Machine-learning estimates, not calculations

Crystal, Method, Remark, Result
P6_3/mmc TaS2(0001) deposited on I4/mmm TiH2(101), ML-r²SCAN+rVV10, -, ideal work of separation (W_sep) 1.44 J/m^2
Im-3m Nb(100) deposited on P6_3/mmc Ru(10-11), ML-r²SCAN+rVV10, -, ideal work of separation (W_sep) 5.2 J/m^2
R-3c Ni3C(10-14) deposited on Fm-3m KCl(100), ML-r²SCAN+rVV10, this method failed a lab check: work of separation, ideal work of separation (W_sep) 0.75 J/m^2
Fm-3m Pt(111) deposited on R-3m CdCl2(0001), ML-r²SCAN+rVV10, this method failed a lab check: work of separation, ideal work of separation (W_sep) 0.46 J/m^2
Fd-3m TiW(100) [bcc (100)] deposited on Pm-3m CoAl(110), ML-r²SCAN+rVV10, -, ideal work of separation (W_sep) 3.87 J/m^2
P6_3/mmc CaIn2P2(10-10) deposited on R-3m RbSmS2(10-14), ML-r²SCAN+rVV10, -, ideal work of separation (W_sep) 0.6 J/m^2
Al3Sc(111) coating on ReB2(11−20) (rhenium diboride type), ML-r²SCAN+rVV10, "this method has passed no lab check, and failed one on pairs that react", separation work 3.89 J/m^2
P6_3/mmc Ti2GaC(0001) deposited on R-3m Sb2Te3(0001), ML-r²SCAN+rVV10, this method failed a lab check: work of separation, ideal work of separation (W_sep) 2.36 J/m^2
P6_3/mmc Sr(0001) deposited on Pm-3m CoAl(110), ML-r²SCAN+rVV10, -, ideal work of separation (W_sep) 2.1 J/m^2
Cmcm YGe(111) deposited on I-42d AgAlTe2(101), ML-r²SCAN+rVV10, this method failed a lab check: work of separation, ideal work of separation (W_sep) 0.99 J/m^2
P6/mmm YB2(11-20) deposited on Pm-3m MgPd(111), ML-r²SCAN+rVV10, -, ideal work of separation (W_sep) 2.76 J/m^2
Pnnm RuP2(010) deposited on I-42d SiO2(101), ML-r²SCAN+rVV10, -, ideal work of separation (W_sep) 1.78 J/m^2
F-43m GaP(111)A deposited on I4/m Ga2Te5(100), ML-r²SCAN+rVV10, -, ideal work of separation (W_sep) 1.04 J/m^2
P6/mmm YB2(10-11) deposited on P4_132 Mo3Al2C(110), ML-r²SCAN+rVV10, -, ideal work of separation (W_sep) 3.92 J/m^2
I4_1md NbAs(001) deposited on Pm-3m YB6(110), ML-r²SCAN+rVV10, -, ideal work of separation (W_sep) 3.83 J/m^2
Fm-3m Cu(111) deposited on P6_3/mmc Hf(0001), ML-r²SCAN+rVV10, -, ideal work of separation (W_sep) 4.07 J/m^2